README: all listed values are machine-learned estimates of what the stated method would give and should not be cited as calculations or measurements. Some random noise has been added.

Turning to the CoAl (110)/Mo-terminated Mo3Si (001) stack with S at a coverage of 0.46 ML between the layers (remark: not checked against measurements), the ML-r2SCAN meta-GGA interfacial work of separation amounts to about 1.48 J m-2.
Note that the ML-HSE06 hybrid DFT total binding energy for the NAsV complex in silicon (remark: all defects neutral) is 4.46 eV.
With the ML-HSE06 hybrid DFT functional, the association energy (neutral pair from neutral constituents, energy released on pairing) for titanium-site rhenium neighboring an interstitial palladium atom in rutile TiO₂ works out to about 2.2 eV.
ML-r2SCAN+rVV10 predicts the film-substrate work of separation (including relaxation, with the impurity remaining on the surface where it is more stable) for the Na (110)/SnO (001) boundary decorated with Si at a dose of 7.8e14 cm^-2 (remark: this method failed a lab check: a work of adhesion's change between two substrates) to be about 0.3 J m-2.
In ML-r2SCAN meta-GGA, the minimum segregation energy (interface minus semiconductor interior, at the most favourable site) associated with PdSn3 on Si (110) with C occupying one Si site at the interface (remark: an idealized interface) is -0.7 eV.
Within ML-HSE06 hybrid DFT, the interstitial detachment energy (cost of moving the added interstitial far from the cluster, all species neutral) for the Cr_i defect bound to the Sb2V cluster in Si comes to 2.1 eV.
This section concerns one Al atom in place of a host Si atom at the interface of a-Si0.7Ge0.3O2 on Si (001) (remark: an idealized interface; a learned potential made the glass), whose segregation energy in ML-r2SCAN meta-GGA is -2.3 eV.
The table lists the ML-HSE06 hybrid DFT binding energy Eb (isolated defects minus complex) for neutral pair from neutral constituents for the Ta–O complex (Ta_Si–O_i) in zinc-blende SiGe (an ordered alloy) as 1.42 eV.
The table lists the ML-r2SCAN+rVV10 relaxed separation work for Bi (0001) on YOF (0001) with B at a dose of 9.8e14 cm^-2 where the two meet (remark: this method failed a lab check: a work of adhesion's change between two substrates) as 0.3 J m-2.
The entry for the Al (001)/β-gallia-structured Ga2O3 (010) junction incorporating Si at a dose of 5.1e14 cm^-2 (remark: not checked against measurements) records the ML-r2SCAN meta-GGA relaxed separation work as 1.25 J m-2.
Applied to an extra Cr atom between lattice sites located at the Si (001)/Au boundary (remark: an idealized interface), ML-r2SCAN meta-GGA gives the segregation energy (final minus initial energy as the dopant leaves the semiconductor interior for the best interface site) as -0.7 eV.
We consider the Li interstitial at the plane of contact between Nb3Rh (relaxed from COD 1538197) and Si (001) (remark: an idealized interface), for which the ML-r2SCAN meta-GGA interface segregation energy (lowest-energy interface site minus semiconductor bulk site) is -0.9 eV.
The ML-HSE06 hybrid DFT functional places the interstitial-to-cluster binding energy for the Mg4V complex in α-germanium with a single H interstitial attached (remark: all defects neutral) at 3.0 eV.
This section concerns a complex of one S atom in place of a host Se atom and a single Ta adatom at nearest-neighbour separation in ML MoSe2, whose binding energy (separated minus paired, all defects neutral) in ML-HSE06 hybrid DFT is 0.7 eV.
For reference, the ML-r2SCAN meta-GGA bulk-to-interface transfer energy (dopant energy at the best interface site minus that in the semiconductor) for PdCu3 on Si (111) with a substitutional Ge atom at the interface (remark: an idealized interface) is -0.29 eV.
The ML-r2SCAN+rVV10 value of the impurity-modified work of separation for the W (110)/V-terminated V3Si (001) junction incorporating 6.9 atoms of N per square nanometre (remark: this method has passed no lab check, and failed one on pairs that react) is 4.1 J m-2.
